| crystal | space group | case | functional | remark | result |
|---|---|---|---|---|---|
| Im-3m Li(100) on R-3m Ba2NF(01-12), fit 2 | - | - | ML-r²SCAN+rVV10 | this method failed a lab check | W_sep 0.64 J/m2 |
| glassy silicon aluminum oxynitride (Si0.67Al0.33O1.499N0.224) | - | - | an ML model of a learned potential | - | volumetric mass density 2.50 g/cc |
| CaInMg | P-62m | single In ↔ Mg site swap, charge: 0 | ML-r2SCAN | - | E_f (close antisite pair) 0.67 eV |
| a-SiO2/a-HfO2 interface with Lu–Nd oxide interlayer (cation ratio 50:50) | - | - | ML-r2SCAN | a learned potential made the glass; this method failed a lab check; the HfO2 is largely crystalline | ΔVT -0.415 V |